Estimates for ideal, clean interfaces

| formula | theory | remark | result |
|---|---|---|---|
| cubic NbRuSb (110)/tetragonal CuInTe₂ (110) | ML-r2SCAN+rVV10 | - | ideal work of separation (W_sep) 1.96 J m⁻² |
| Cd(0001) on NbC(110) (rock salt structure) | ML-r2SCAN+rVV10 | this method has passed no lab check, and failed one on pairs that react | separation work 2.12 J m⁻² |
| tetragonal Ni₃P (110)/cubic NbO (100) | ML-r2SCAN+rVV10 | - | ideal work of separation (W_sep) 3.72 J m⁻² |
| film of Al (001) on Ta-terminated TaN (101̄2) (tungsten carbide type) | ML-r2SCAN+rVV10 | this method has passed no lab check, and failed one on pairs that react | separation work 3.35 J m⁻² |
| Im-3m K(110) on P63/mmc BaAgSb(10-10) | ML-r2SCAN+rVV10 | this method failed a lab check: work of separation | ideal work of separation (W_sep) 0.37 J m⁻² |
| tetragonal PdHg (110)/W (111) (Im3̄m) | ML-r2SCAN+rVV10 | - | ideal work of separation (W_sep) 3.15 J m⁻² |
| cubic NdCd (100)/cubic Ni₃Si (110) | ML-r2SCAN+rVV10 | - | ideal work of separation (W_sep) 3.97 J m⁻² |
| Ir(111) on MgTiO3(0001) (ilmenite structure) | ML-r2SCAN+rVV10 | this method failed a lab check: a work of adhesion's change between two substrates | separation work 0.99 J m⁻² |
| Pm-3m HfRu(110) on Pm-3m SrMg(100) | ML-r2SCAN+rVV10 | - | ideal work of separation (W_sep) 2.38 J m⁻² |
| orthorhombic HfGe₂ (010)/cubic Cu (111) | ML-r2SCAN+rVV10 | - | ideal work of separation (W_sep) 2.94 J m⁻² |
| Pnma Ir2Si(001) on P42/n Hf3Ge(110) | ML-r2SCAN+rVV10 | - | ideal work of separation (W_sep) 5.77 J m⁻² |
| cubic Mo (110)/cubic Li (100) | ML-r2SCAN+rVV10 | - | ideal work of separation (W_sep) 2.02 J m⁻² |
| hexagonal V₂AlC (0001)/trigonal SrGeTeO₆ (112̄0) | ML-r2SCAN+rVV10 | this method failed a lab check: work of separation | ideal work of separation (W_sep) 4.73 J m⁻² |
| tetragonal ZnF₂ (101)/cubic Rb₂S (111) | ML-r2SCAN+rVV10 | - | ideal work of separation (W_sep) 0.39 J m⁻² |
| P63/mmc Zn(0001) on I4/mmm TiGa3(112) | ML-r2SCAN+rVV10 | - | ideal work of separation (W_sep) 1.67 J m⁻² |
| cubic HfRu (110)/rhombohedral LaCuO₃ (112̄0) | ML-r2SCAN+rVV10 | - | ideal work of separation (W_sep) 5.27 J m⁻² |